- Sc13SbTe6As4Se2 (1 1 0) surface [P2/m]: an ML model of the study of adsorption in HSE06+D4 (starting from r²SCAN's structures) CO adsorption energy (HSE06+D4) -1.3 eV
- MgNb2N3 (11-20) surface [P6_322]: ML-BEEF-vdW, on RPBE's structures H adsorption energy (BEEF-vdW) -0.8 eV
- Y2ScMg (0 0 1) surface [P4mm]: an ML model of the study of adsorption in HSE06 (starting from r²SCAN's structures) energy of adsorption of OH from the Heyd–Scuseria–Ernzerhof (HSE06) functional -2.4 eV
- CaGeSe2 (1 2 0) surface [Pmc2_1]: ML-RPBE ΔE_ads(CH3) at the RPBE level 1.2 eV
- Nb5VC5 (0 0 1) surface [C2/m]: ML-r2SCAN E_ads(F) from r2SCAN -1.9 eV
- Pd5Zn2 (1 1 2) surface [P4/mmm]: ML-RPBE ΔE_ads(CO) at the RPBE level -1.6 eV
- GdPaO4 (10-14) surface [R-3m]: ML-r2SCAN ΔE_ads(H2O) at the r²SCAN level -0.8 eV
- CaZn3Ga2 [C2/m], (10-1) surface: ML-r2SCAN E_ads(F) from r2SCAN -1.9 eV
- LaY2Ta5 (1 0 3) surface [Immm]: an ML model of the study of adsorption in HSE06+D4 (starting from r²SCAN's structures) HSE06+D4 adsorption energy of fluorine -3.0 eV
- Ba2Au3P [Pmm2], (111) surface: ML-RPBE DFT-RPBE adsorption energy E_ads of O -0.3 eV
- MnRhPdZn [F-43m], (100) surface: ML-RPBE DFT-RPBE adsorption energy E_ads of O 0.2 eV
- Ir3Ga7 (1 0 0) surface [Im-3m]: ML-BEEF-vdW, on RPBE's structures H adsorption energy (BEEF-vdW) -0.3 eV